| Compound | Space group | System | Method | Remark | Result |
|---|---|---|---|---|---|
| KLa2TlP8S24 | #43 | - | ML-DFT-r2SCAN | - | hole mass 8 m₀ |
| cesium chromium fluoride (Cs3CrF7) | #127 | (110) surface plane, from the bulk band edges | ML-r2SCAN+U | - | ionization potential (IP) 5.9 eV |
| Yb3Si5/O-terminated diamond(001) contact | - | - | ML-r2SCAN with HSE06 band edges | this method failed a lab check | n-type Schottky barrier 3.3 eV |
| Pd(OH)Br | #62 | - | ML-r2SCAN+U+rVV10 | without LO-TO splitting | top zone-centre optical mode 3531 cm^-1 |
| calcium scandium phosphide (CaScP) | #129 | - | ML-r2SCAN+rVV10 | - | free-carrier plasma frequency 2.1 eV |
| BaScInWO6 | F-43m | Ba migration by the vacancy mechanism, charge: 2, path: the easiest | ML-r2SCAN on a learned potential's paths | - | migration energy 4.0 eV |
| amorphous Nb2Sn2O7 gate dielectric on 4H-SiC | - | - | ML-r2SCAN with hybrid band edges | a learned potential made the glass; this method failed a lab check | electron tunneling barrier -0.5 eV |
| Ni4Rh4Zn intermetallic | #139 | - | ML-DFT-r2SCAN | - | free-carrier plasma frequency 4.7 eV |
| Sr6CaMn16Fe3O44 | #148 | - | ML-DFT-HSE06 | - | estimated energy band gap 2.6 eV |
| Rb4SiGeS6 | #14 | - | an ML model of a calculation of effective masses (r2SCAN on HSE06's structure, without spin-orbit coupling) | - | average hole effective mass 8 m₀ |
| Pnma La2TiO5(001) on Fm-3m ZrO2(110) | - | - | ML-r2SCAN+rVV10 with HSE06 band edges | - | valence band offset E_v(La2TiO5) − E_v(ZrO2) -0.5 eV |
| ferroelectric orthorhombic ZrO2(100) on a cubic CsBr(110) substrate | - | - | ML-r2SCAN+rVV10 with HSE06 band edges | - | valence band offset E_v(ZrO2) − E_v(CsBr) -0.8 eV |